## Hf5Cu8Ru3 (Pm-3m)
ML-DFT (r2SCAN) results
formation energy per atom: -0.24 eV/atom

## FeBe (P4/mmm), (110) surface
ML-DFT (r2SCAN) results
specific surface energy: 2.66 J/m²

## MgZn7Cd2Te8S2 (R3m)
ML-r²SCAN+rVV10 results
predicted electronic band gap: 1.37 eV

## CsGdMgSe3 (Cmcm), (001) slab, from the bulk band edges
ML-hybrid DFT (HSE06) results
ionization energy: 5.41 eV

## Ca3NiON2 (P4/mmm)
ML-DFT (r2SCAN) results
remark: without LO-TO splitting
highest-frequency Γ mode without LO–TO splitting: 747 1/cm

## SrOS (Cmce), (110) surface, from the bulk band edges
ML-DFT (r2SCAN) results
ionization energy: 4.20 eV

## Ni5V7 (C2/m)
ML-hybrid DFT (HSE06) results
predicted electronic band gap: 0.00 eV

## K2Ba2TeO6 (C2/c), (310) slab
ML-DFT (r2SCAN) results
specific surface energy: 0.64 J/m²

## amorphous germanium-silicon-arsenic-selenium (22 at.% Ge, 9 at.% Si, 5 at.% As and 64 at.% Se)
ML-hybrid DFT (HSE06) results
remark: a learned potential made the glass
predicted E_g (without band tails): 2.31 eV

## zinc fluoride (100)/gallium(II) sulfide (0001)
ML-r²SCAN+rVV10 results
remark: this method failed a lab check
work per unit area to separate the interface into two free surfaces: 0.22 J/m²

## TaFeTe4 (Pmn21), (001) slab
an ML model of the study of adsorption in HSE06+D4 (starting from r²SCAN's structures) results
E_ads(O) from HSE06+D4: 1.80 eV

## Mg2HfO4 (Pnma), point defect Hf_i
ML-DD-RSH-CAM results
remark: further charges may be stable
(0/1+) CTL above the VBM: 6.53 eV

## NbZnGaAl (I-4m2)
ML-DFT (r2SCAN) results
G: 86 GPa

## MnFe3V12 (Im-3m), (100) slab
ML-DFT (r2SCAN) results
specific surface energy: 2.79 J/m²

## amorphous Si59La21B15Zr5 oxynitride with 16% N
ML-r²SCAN+rVV10 results
remark: a learned potential made the glass
mass per unit volume: 3.57 g/cm³

## Ag(111) on KBr(110) (rock salt structure)
ML-r²SCAN+rVV10 with HSE06 band edges results
barrier height Φ_Bn: 2.35 eV

## wurtz-kesterite CZSiS, (010) slab
ML-DFT (r2SCAN) results
ionization energy: 5.34 eV

## amorphous Sr-doped SiO2 (21 cation % Sr)
ML-DFT (r2SCAN) results
remark: a learned potential made the glass
total dielectric constant (electronic + ionic): 5.99

## RbCsSc2S4 (P-6m2)
ML-hybrid DFT (HSE06) results
predicted electronic band gap: 2.75 eV

## BaMg3ZrN4 (Cm)
ML-r²SCANh results
static dielectric constant κ: 17.3

## Be3SSe2 (Cmc21), temperature: 300
ML-r²SCAN+rVV10 results
mean κ_lat at 300 K with no phonon–isotope scattering (r2SCAN phonon BTE): 65 W m-1 K-1

## MnPt4 (I4/m), (001) slab
ML-DFT (r2SCAN) results
work function φ: 5.20 eV

## MgSnSb2 (I-42d), O on Sb's site
ML-hybrid DFT (HSE06) results
remark: further charges may be stable
(0/1+) CTL above the VBM: 0.19 eV

## cobalt aluminide (110)/calcium fluoride (110) interface
ML-r²SCAN+rVV10 results
remark: this method failed a lab check
reversible work per unit area to separate the interface into two free surfaces: 0.53 J/m²

## Sc6ZrN7 (C2/m), (001) slab
ML-DFT (r2SCAN) results
work function φ: 2.81 eV

## cobalt aluminide (110)/Ti-ended calcium titanate (010) interface
ML-r²SCAN+rVV10 with HSE06 band edges results
barrier height Φ_Bn: 0.40 eV

## antimony(0001)/BaO-ended barium titanate (001) interface
ML-r²SCAN+rVV10 with HSE06 band edges results
barrier height Φ_Bn: 2.47 eV

## amorphous (Nb0.57Ta0.43)2O5
ML-r²SCAN with HSE06's shift results
remark: a learned potential made the glass; this method failed a lab check
predicted Tauc bandgap E_g: 4.25 eV

## MgGa11 (P6/mmm)
ML-DFT (r2SCAN) results
free-carrier plasma frequency: 8.57 eV

## amorphous Si29Sr8.7O53.6N8.7
ML-DFT (r2SCAN) results
remark: a learned potential made the glass
total dielectric constant (electronic + ionic): 6.98

## copper dialuminide (Immm), (011) slab
ML-DFT (r2SCAN) results
specific surface energy: 1.18 J/m²

## Ga2AlAsSe3 (Fdd2)
ML-G0W0 with spin-orbit coupling results
predicted electronic band gap: 2.18 eV